These calculated values have been blurred a little, so none is exact

tetragonal SnO2 in #136, interstitial vanadium diffusion, rutile, charge state +4, unpaired electrons: 1; approximate HSE06; E_mig along [0 0 1] 0.43 eV